{"compound": "As3EuNi5", "space_group": "Cmcm, orthorhombic", "method": "ML-r2SCAN", "plasma frequency [eV]": 2.33}
{"compound": "Co2FePt2", "space_group": "Amm2, orthorhombic", "method": "ML-r2SCAN", "plasma frequency [eV]": 5.62}
{"compound": "CaMgPb", "space_group": "P63mc, hexagonal", "method": "ML-r2SCAN", "plasma frequency [eV]": 1.26}
{"compound": "CuMg3Y3Zn2", "space_group": "P-62m, hexagonal", "method": "ML-r2SCAN", "plasma frequency [eV]": 3.67}
{"compound": "C2Ir15Ta12Ti6V", "space_group": "I4/mmm, tetragonal", "method": "ML-r2SCAN", "plasma frequency [eV]": 3.44}
{"compound": "Ga2MnTi2", "space_group": "P4/mbm, tetragonal", "method": "ML-r2SCAN", "plasma frequency [eV]": 2.94}
{"compound": "CuMg5Ni4", "space_group": "P4/mmm, tetragonal", "method": "ML-r2SCAN", "plasma frequency [eV]": 5.43}
{"compound": "Cu5Pd2Pt2", "space_group": "P-1, triclinic", "method": "ML-r2SCAN", "plasma frequency [eV]": 4.73}